Values estimated by a neural network for materials that may not exist.

According to ML-r2SCAN with HSE06's shift, amorphous SiO₂-SrO-P₂O₅-K₂O (41.1 mol% SrO, 2.6 mol% P₂O₅ and 2.6 mol% K₂O, balance SiO₂) (remark: a learned potential made the glass; this method failed a lab check) has an estimated Tauc gap energy ET of 6.13 eV.
According to ML-r2SCAN with HSE06's shift, amorphous Al₂O₃/ZrO₂-doped HfO₂ (13.6 mol% Al₂O₃ and 8 mol% ZrO₂) (remark: a learned potential made the glass; this method failed a lab check) has an estimated Tauc gap energy ET of 5.49 eV.
At the ML-r2SCAN with HSE06's shift level, amorphous HfO₂-La₂O₃-ZrO₂-Al₂O₃ (30.1 mol% ZrO₂, 15.7 mol% La₂O₃ and 4.8 mol% Al₂O₃, balance HfO₂) (remark: a learned potential made the glass; this method failed a lab check) shows an estimated Tauc gap energy ET of 5.38 eV.
According to ML-r2SCAN with HSE06's shift, amorphous S₄₈As₂₇Ga₂₅ (remark: a learned potential made the glass; this method failed a lab check) has an estimated Tauc gap energy ET of 1.73 eV.
According to ML-r2SCAN with HSE06's shift, amorphous SiO₂/La₂O₃/HfO₂-doped ZrO₂ (11.3 mol% SiO₂, 3.1 mol% La₂O₃ and 2.1 mol% HfO₂) (remark: a learned potential made the glass; this method failed a lab check) has an estimated Tauc gap energy ET of 5.20 eV.
At the ML-r2SCAN with HSE06's shift level, amorphous As₃₃Te₂₉S₂₇Ge₁₁ (remark: a learned potential made the glass; this method failed a lab check) shows an estimated Tauc gap energy ET of 1.01 eV.
At the ML-r2SCAN with HSE06's shift level, amorphous Pb₀.₅₇Ga₀.₃₂Zr₀.₁₁OxNy (N/(N+O) = 0.27) (remark: a learned potential made the glass; this method failed a lab check) shows an estimated Tauc gap energy ET of 2.66 eV.
According to ML-r2SCAN with HSE06's shift, amorphous Hf₀.₄₂Si₀.₄₂Zr₀.₁₆O₂ (remark: a learned potential made the glass; this method failed a lab check) has an estimated Tauc gap energy ET of 5.67 eV.
At the ML-r2SCAN with HSE06's shift level, amorphous Al₂O₃/Y₂O₃-doped SiO₂ (6.7 mol% Al₂O₃ and 4.4 mol% Y₂O₃) (remark: a learned potential made the glass; this method failed a lab check) shows an estimated Tauc gap energy ET of 6.77 eV.
According to ML-r2SCAN with HSE06's shift, amorphous Ga₂O₃-GeO₂-SiO₂ (33.6 mol% GeO₂ and 32.2 mol% SiO₂, balance Ga₂O₃) (remark: a learned potential made the glass; this method failed a lab check) has an estimated Tauc gap energy ET of 4.14 eV.
At the ML-r2SCAN with HSE06's shift level, amorphous Al60P24Na16 oxide (remark: a learned potential made the glass; this method failed a lab check) shows an estimated Tauc gap energy ET of 6.23 eV.
According to ML-r2SCAN with HSE06's shift, amorphous SiO₂-La₂O₃-MgO (27.4 mol% La₂O₃ and 10.2 mol% MgO, balance SiO₂) (remark: a learned potential made the glass; this method failed a lab check) has an estimated Tauc gap energy ET of 6.30 eV.